A fitted model's guesses for real and hypothetical materials (not calculations):

Compound	Space group	System	Theory	Energy separation between the deepest defect level and the nearest band edge [eV]
Zn4Ta2O9	P-3c1, trigonal	lithium on the zinc site	ML-r2SCAN, against HSE06's band edges	0.68
BaSr3Ti4O12	I4mm, tetragonal	interstitial silver atom	ML-r2SCAN, against HSE06's band edges	1.00
BaTa6O16	Amm2, orthorhombic	nitrogen on the oxygen site	ML-r2SCAN, against HSE06's band edges	1.59
HfB2O5	P21/c	interstitial C	ML-r2SCAN, against HSE06's band edges	3.16
W2NCl9	P21/c	interstitial Na	ML-r2SCAN+rVV10, against HSE06's band edges	0.77
Zn3Mo2O9	P2_1/m, monoclinic	interstitial magnesium atom	ML-r2SCAN, against HSE06's band edges	1.42
molybdenum sulfide selenide (MoSeS)	P6_3mc, hexagonal	interstitial hydrogen atom	ML-r2SCAN+rVV10, against HSE06's band edges	0.416
Be4TeS3	Pmn2_1, orthorhombic	interstitial boron atom	ML-r2SCAN, against HSE06's band edges	1.61
lutetium orthovanadate (LuVO4)	P2/c, monoclinic	sodium on the lutetium site	ML-r2SCAN, against HSE06's band edges	0.99
Sr2HfO4	Pbam	Lu on Hf's site	ML-r2SCAN, against HSE06's band edges	1.02
arsenic triselenide (As2Se3)	C2/m, monoclinic	interstitial hydrogen atom	ML-r2SCAN+rVV10, against HSE06's band edges	0.313
InAlP2	P-4m2, tetragonal	interstitial hydrogen atom	ML-r2SCAN, against HSE06's band edges	0.96
Li2TaAlO4	Amm2, orthorhombic	interstitial hydrogen atom	ML-r2SCAN+rVV10, against HSE06's band edges	0.97
Li8TaNb7O24	R3, rhombohedral	vanadium on the niobium site	ML-r2SCAN, against HSE06's band edges	1.54
BeSiAsP	Cc, monoclinic	bismuth on the silicon site	ML-r2SCAN, against HSE06's band edges	0.65
Cu2HgZn3Al2Te8	C2	interstitial Ni	ML-r2SCAN, against HSE06's band edges	0.58
yttrium orthosilicate (Y2SiO5)	C2/c, monoclinic	interstitial silver atom	ML-r2SCAN, against HSE06's band edges	1.66
BiNbO4	P-1	interstitial Ru	ML-r2SCAN, against HSE06's band edges	1.72
Ga4SnO8	C2/m, monoclinic	interstitial hydrogen atom	ML-r2SCAN, against HSE06's band edges	0.428
SbSiSe3	R-3	interstitial H	ML-r2SCAN+rVV10, against HSE06's band edges	0.359
Sn3GeO8	Immm, orthorhombic	titanium on the tin site	ML-r2SCAN, against HSE06's band edges	0.485
CuVO3	C2/c, monoclinic	carbon on the oxygen site	ML-r2SCAN, against HSE06's band edges	0.65
bismuth sulfide (Bi2S3)	Pnma, orthorhombic	interstitial rhenium atom	ML-r2SCAN+rVV10, against HSE06's band edges	0.90
Cu2LaRhS4	Pmn21	interstitial Na	ML-r2SCAN, against HSE06's band edges	0.239
InW3Re3S8	R3, rhombohedral	iridium on the indium site	ML-r2SCAN, against HSE06's band edges	0.60
In7GeIrO8	F-43m	Cu on Ge's site	ML-r2SCAN, against HSE06's band edges	0.59
scandium(III) selenide (Sc2Se3)	Fddd, orthorhombic	bismuth on the selenium site	ML-r2SCAN, against HSE06's band edges	0.59
HgBeTe2	Pna21	interstitial H	ML-r2SCAN+rVV10, against HSE06's band edges	0.66
aluminum arsenide (AlAs)	F-43m, cubic	germanium on the arsenic site	ML-r2SCAN+rVV10, against HSE06's band edges	0.63
Ba2Ta2O7	Cmcm	K on Ba's site	ML-r2SCAN, against HSE06's band edges	0.98
Sb3PaO7	C222_1, orthorhombic	interstitial sodium atom	ML-r2SCAN, against HSE06's band edges	0.60
LiAgCdSiS4	I-4	Ni on Ag's site	ML-r2SCAN+rVV10, against HSE06's band edges	1.00